Estimated by a model fitted to DFT

Within ML-predicted r2SCAN+rVV10, Fd-3m LaPt2(110) on Fd-3m La2Zr2O7(110) (remark: this method failed a lab check: work of separation) is found to have a separation work of 1.22 J/m2. Im-3m W(111) on Pmn21 Te2SO7(110) was studied in ML-predicted r2SCAN+rVV10 (remark: this method failed a lab check: work of separation), where its separation work equals 2.31 J/m2.